Values estimated by a neural network for materials that may not exist (not first-principles results).

ML-r2SCAN run on Ga₂ThO₅ (#62), (112) slab finished: E_vac − E_VBM = 6.64 eV
ML-r2SCAN+rVV10 run on Pnma Cr3C2(001) on Im-3m Ta(110) (remark: this method failed a lab check) finished: separation work = 5.39 J m-2
ML-r2SCAN with HSE06 band edges run on CdZnTe₂(001) with a NbIr overlayer (remark: this method failed a lab check) finished: electron barrier height = 0.82 eV
ML-r2SCAN run on Mg₁₄Mn₃Cr₆Co₃Sn₂ (#47), (111) slab finished: surface energy γ = 1.09 J m-2